# A fitted model's guesses for possibly hypothetical materials

compound	space group	theory	result
Al2FeSi3B	R3	ML-DFT-r2SCAN	mean linear thermal expansion at 300 K 8 ppm/K
CdLaSbO	P4/nmm, No. 129	ML-DFT-r2SCAN	mean linear thermal expansion at 300 K 14 ppm/K
In₂ZnBeB₂O₈	C2/c, No. 15	ML-r2SCAN, quasi-harmonic to first order	mean linear thermal expansion at 300 K by r2SCAN 6 10⁻⁶/K
Sc3Zr3Al2	Ia-3d	ML-r2SCAN, quasi-harmonic to first order	mean linear thermal expansion at 300 K by r2SCAN 9 10⁻⁶/K
Sr3GeO5	P21	ML-r2SCAN, quasi-harmonic to first order	mean linear thermal expansion at 300 K by r2SCAN 12 10⁻⁶/K
TiZrN	I4₁md, No. 109	ML-r2SCAN, quasi-harmonic to first order	mean linear thermal expansion at 300 K by r2SCAN 5 10⁻⁶/K
BeS	F-43m	ML-DFT-r2SCAN	mean linear thermal expansion at 300 K 7 ppm/K
Ag₄Fe₉Ti₈Ca₄Ge₂	Cmmm, No. 65	ML-DFT-r2SCAN	mean linear thermal expansion at 300 K 12 ppm/K
Al₂CaS₄	P3̄m1, No. 164	ML-r2SCAN+rVV10	mean linear thermal expansion at 300 K 8 ppm/K
Cu₆Ga₃Y₂La	P1, No. 1	ML-r2SCAN, quasi-harmonic to first order	mean linear thermal expansion at 300 K by r2SCAN 15 10⁻⁶/K
CoMn₄Ge	P4₂/mmc, No. 131	ML-DFT-r2SCAN	mean linear thermal expansion at 300 K 15 ppm/K
Rh₂ZnLaSr₂	P1̄, No. 2	ML-DFT-r2SCAN	mean linear thermal expansion at 300 K 13 ppm/K